According to ML-r2SCAN+rVV10, α-In<sub>2</sub>Se<sub>3</sub> monolayer (octahedral In down)/Ag(111) has a work of adhesion W<sub>adh</sub> for rigid separation of 0.87 J m⁻².
According to ML-r2SCAN+rVV10, Sr<sub>4</sub>P<sub>2</sub>O(101) on a GaSb(110) substrate (remark: this method failed a lab check) has an interface separation energy of 0.85 J m⁻².
According to ML-r2SCAN with HSE06 band edges, Pd<sub>3</sub>Sn on an AlSb(001) substrate (remark: this method failed a lab check) has an n-type barrier height of 0.94 eV.
At the ML-r²SCAN level, the (102) surface of RbNaVMoO6 (P4/nmm) shows a surface energy per unit area of 0.59 J m⁻².
At the ML-r2SCAN+rVV10 level, orthorhombic Cs<sub>7</sub>SbTe<sub>2</sub> (Immm, #71) shows an incompressibility of 11.5 GPa.
According to ML-r2SCAN+U, triclinic CrTi<sub>2</sub>V<sub>3</sub>(PO<sub>4</sub>)<sub>6</sub> (P1, #1) has an elastic shear modulus of 59 GPa.
According to ML-GGA-PBEsol, orthorhombic Mg<sub>5</sub>Co<sub>5</sub>As<sub>2</sub>Se<sub>3</sub> (Amm2, #38) has an elastic shear modulus of 44.1 GPa.
According to ML-r²SCAN, tetragonal Hf<sub>3</sub>Pd<sub>4</sub>As<sub>4</sub> (I-42m, #121) (remark: without LO-TO splitting) has a highest optical phonon frequency at Γ of 236 cm^-1.
At the ML-r2SCAN+rVV10 level, GaSe monolayer/Ru(10-10) shows a work of adhesion W<sub>adh</sub> for rigid separation of 1.25 J m⁻².
According to ML-r2SCAN+rVV10, Sn4Te3Se (Pm) (temperature: 300) has an isotopically pure average lattice thermal conductivity at 300 K (r2SCAN, BTE) of 1.19 W m⁻¹ K⁻¹.
According to ML-r²SCAN, triclinic Sc<sub>4</sub>CO<sub>3</sub> (P-1, #2) has a plasma energy ħω_p of 4.62 eV.
According to ML-r²SCAN, a-W<sub>40</sub>Mo<sub>8</sub>Ta<sub>7</sub>B<sub>45</sub> (remark: a learned potential made the glass) has a per-atom formation energy of -0.05 eV/atom.
At the ML-PBE0 level, Cs2RbNbO4 (R-3) (remark: without LO-TO splitting) shows a highest optical phonon frequency at Γ of 831 cm^-1.
At the ML-r2SCAN+rVV10 level, Pnma LaScO3(001) on Pnma CaSnO3(010) (remark: this method failed a lab check) shows an interface separation energy of 2.64 J m⁻².
According to ML-r²SCAN, a neutral P vacancy in SrPd3P (Cm) (P-rich) has a formation energy of 2.70 eV.
According to ML-r²SCAN, a neutral magnesium vacancy in tetragonal MgRuGa<sub>5</sub> (P4/mmm, #123) (μ_Mg at the Mg-rich limit) has a formation energy of 0.74 eV.
At the ML-r2SCAN+rVV10 level, melt-quenched amorphous HfO2-GeO2 (molar ratio 94:6) (remark: a learned potential made the glass) shows a modulus of elasticity of 147 GPa.
At the ML-r2SCAN+U and HSE06 level, rhombohedral Ca<sub>2</sub>Fe<sub>3</sub>Sb(PO<sub>4</sub>)<sub>6</sub> (R3, #146) shows a static relative permittivity of 10.5.
At the ML-r2SCAN+rVV10 level, Cu3Au(111) on MgF2(110) (rutile structure) (remark: this method failed a lab check) shows a work of interfacial separation per unit area of 0.54 J m⁻².
At the ML-HSE level, orthorhombic Sr<sub>4</sub>GaSnAsO<sub>10</sub> (Imma, #74) shows an estimated E<sub>gap</sub> of 2.54 eV.
At the ML-r2SCAN+rVV10 level, a-(BaO)<sub>0.63</sub>(SiO<sub>2</sub>)<sub>0.37</sub> (remark: a learned potential made the glass) shows a per-atom formation energy of -3.18 eV/atom.
At the ML-r2SCAN+U level, triclinic Na<sub>3</sub>Ag<sub>2</sub>Fe<sub>2</sub>O<sub>8</sub> (P-1, #2) shows a m<sub>h</sub> of 4.7 m₀.
At the ML-r²SCAN level, rhombohedral Rb<sub>7</sub>Sc<sub>6</sub>IrS<sub>14</sub>(01-12) (R-3, #148) shows an ionization energy of 3.78 eV.
According to ML-HSE, RbPtVO6 (P312) has an estimated E<sub>gap</sub> of 0.89 eV.
At the ML-r²SCAN level, LaZn<sub>5</sub> on an AlN(10-10) substrate shows a specific interface energy γ<sub>i</sub> of 1.64 J m⁻².
At the ML-r2SCAN+rVV10 with HSE06 band edges level, Re(0001) on MgTiO3(10−14) (ilmenite structure) shows an n-type barrier height of 1.12 eV.
At the ML-r²SCAN level, cubic Ag<sub>4</sub>(SO<sub>4</sub>)Te (P2<sub>1</sub>3, #198) shows an average linear thermal expansion coefficient at 300 K of 16.1 ×10⁻⁶ K⁻¹.
At the ML-r2SCAN+U level, monoclinic Fe<sub>2</sub>Ge<sub>2</sub>Se<sub>7</sub>(111) (C2/m, #12) shows an ionization energy of 5.76 eV.
At the ML model of a dielectric-dependent hybrid+SOC level, LaInO3/KTaO3 on La0.5Y0.5LuO3(001) (remark: this method failed a lab check) shows a valence-band offset (LaInO<sub>3</sub> minus KTaO<sub>3</sub>) of 0.01 eV.
According to ML-r2SCAN+rVV10, a-Sn<sub>5</sub>Te<sub>95</sub> (remark: a learned potential made the glass) has a modulus of elasticity of 20.2 GPa.
According to ML-r2SCAN with HSE06 band edges, a germanium dopant on an oxygen site in CaAl<sub>2</sub>O<sub>4</sub>-II (in the growth limit that most favours this defect) (remark: further charges may be stable) has a formation energy ΔE<sub>f</sub> with the Fermi level at the center of the bandgap of 3.38 eV.
At the ML-r²SCAN level, Pd solute in W at 550 K shows a free energy of solute segregation to grain boundaries of -1.51 eV.